* Li$_{5}$Ni$_{4}$Au intermetallic in No. 123: ML-r2SCAN meta-GGA ε$_{2}$^inter(1.5 eV) 19.5
* RbSmP$_{4}$O$_{12}$ in No. 14: ML-HSE06 hybrid DFT (remark: 4f levels left out) predicted direct gap E$_{g}$^dir 7.53 eV
* LaPd4Cu in P-6m2: ML-r2SCAN meta-GGA modulus of elasticity 126 GPa
* SrW$_{2}$O$_{4}$(AsO$_{4}$)$_{2}$ in No. 169: ML-r2SCAN meta-GGA vib. free energy (100 K) 72.1 meV per atom
* C$_{3}$H$_{15}$Br$_{3}$MnNO$_{3}$P in No. 4: ML-r²SCAN+rVV10 shifted to the HSE06 gap photon energy hν at the 10 per micron onset of direct absorption 6.36 eV
* CaCuSn$_{2}$ intermetallic in No. 5: ML-r2SCAN meta-GGA vib. free energy (200 K) -10.2 meV per atom
* C12H14N10O in P-1, at 300 K: ML-r²SCAN+rVV10 v$_{median}$ of heat-carrying phonons 2.57 km s⁻¹
* AlMgScSe3 in C2/m: ML-r2SCAN meta-GGA energy separation between the two lowest conduction bands 0.34 eV
* SrAuGa$_{2}$Al intermetallic in No. 119: ML-r2SCAN meta-GGA ⟨ε$_{2}$^inter⟩ (800–2500 nm) 19.2
* NiSnSbP in No. 9: ML-r²SCAN+rVV10 ZPE 33.2 meV per atom
* cadmium zinc telluride CdZn$_{2}$Te$_{3}$ in No. 9: ML-r²SCAN+rVV10 maximum phonon frequency 198 1/cm
* strontium silver telluride Sr$_{3}$Ag$_{2}$Te$_{4}$ in No. 12: ML-r²SCAN+rVV10 vib. free energy (1000 K) -548 meV per atom
* VCr$_{3}$Ir$_{12}$ intermetallic in No. 123: ML-r2SCAN meta-GGA ε$_{2}$^inter(1.25 eV) 43.7
* PdAsN3 in P21/m: ML-r²SCAN+rVV10 second-order elastic constant C$_{66}$ 34.1 GPa
* TiCu$_{4}$Po$_{4}$ in No. 215, at 300 kelvin: ML-r2SCAN meta-GGA percent 4-phonon contribution to τ⁻¹ of heat-carrying phonons 13.6
* MnGeO$_{4}$ in No. 83: ML-r²SCAN shifted to the HSE06 gap photon energy hν at the 10 per micron onset of direct absorption 3.77 eV